Estimates from a network trained on simulations for real and hypothetical materials (not simulated directly):

Calculations on a bixbyite Lu2O3 (100)/cubic CdTe (100) junction with ML-r²SCAN+rVV10 with HSE06 band edges yield an E_v(Lu2O3) - E_v(CdTe) of -2.3 eV.
With ML-DFT (r2SCAN), we obtain for hexagonal YMg3P3 [P6_3/mmc] a ΔH_f of -1.1 eV atom⁻¹.
Calculations on C54 RuAl2 (001) contacted by orthorhombic ScGe (010) with ML-r²SCAN+rVV10 with HSE06 band edges (remark: this method failed a lab check) yield an electron Schottky barrier of 0.8 eV.
Calculations on the (111) surface plane of monoclinic Cs2YCu6SiPd [Pm] with ML-DFT (r2SCAN) yield a surface energy γ of 0.6 J m-2.
With ML-r²SCAN+rVV10, we obtain for monoclinic Pu5Te6 [C2/m] an estimated band gap of 0.0 eV.
Calculations on cubic Al4Fe8Ni5Pd [P-43m] with ML-DFT (r2SCAN) yield a compression modulus of 170 GPa.
With ML-DFT (r2SCAN), we obtain for monoclinic BiAs5 [P2_1] an elastic shear modulus of 18 GPa.
With ML-DFT (r2SCAN), we obtain for (Yb,Sr)O_x-inserted amorphous SiO2/HfO2 (inserted cations: 75% Yb, 25% Sr) (remark: a learned potential made the glass; this method failed a lab check; the HfO2 is largely crystalline) a threshold voltage shift ΔV_th of -0.53 V.